Estimated by a model fitted to DFT

4H-SiC, Ta(i)^-1 by ML-r2SCAN -> migration energy 2.17 eV
HfO2 (P21/c), migration of interstitial nitrogen, monoclinic, charge -3 by ML-HSE06 -> rate-limiting migration barrier 2.06 eV